Machine-learning estimates, not calculations

At the ML-r²SCAN+rVV10 level, Pbcn Mo2C(101) on Fm-3m Mg2Si(110) (remark: this method failed a lab check: work of separation) shows a work of separation of 2.6 J/m².
At the ML-r²SCAN+rVV10 level, the Cmc2₁ WP₂(010)/Pnma BaBr₂(100) interface (remark: this method failed a lab check: work of separation) shows a work of separation of 0.6 J/m².
According to ML-r²SCAN+rVV10, the P4mm BaTiO₃(110)/F-43m GaP(100) interface has a work of separation of 1.2 J/m².
According to ML-r²SCAN+rVV10, the R-3m AgInO₂(01-12)/Fm-3m GeTe(100) interface has a work of separation of 0.8 J/m².
At the ML-r²SCAN+rVV10 level, the Cmcm HfTe₅(010)/Fm-3m Mg₂Si(111) interface (remark: this method failed a lab check: work of separation) shows a work of separation of 0.4 J/m².
At the ML-r²SCAN+rVV10 level, the Pm-3m ThRh₃(110)/F-43m Li₂AgSb(110) interface (remark: this method failed a lab check: work of separation) shows a work of separation of 2.6 J/m².
At the ML-r²SCAN+rVV10 level, the P6₃/mmc SrIn₂P₂(0001)/P-3m1 MgO₂H₂(0001) interface shows a work of separation of 0.3 J/m².
At the ML-r²SCAN+rVV10 level, the P6₃/mmc MnSb(10-10)/R-3m NaErS₂(10-14) interface (remark: this method failed a lab check: work of separation) shows a work of separation of 0.5 J/m².
At the ML-r²SCAN+rVV10 level, Im-3m Nb(110) on R-3m KYS2(10-14) (remark: this method failed a lab check: work of separation) shows a work of separation of 1.2 J/m².
According to ML-r²SCAN+rVV10, Pnma Ni2Si(001) on P6322 Ni3N(11-21) has a work of separation of 3.9 J/m².
At the ML-r²SCAN+rVV10 level, the Fm-3m Co(100)/P6₃/mmc K₃Sb(0001) interface (remark: this method failed a lab check: work of separation) shows a work of separation of 0.5 J/m².
At the ML-r²SCAN+rVV10 level, Cmcm TiSi2(001) on P4/mbm Nb3B2(100) shows a work of separation of 3.9 J/m².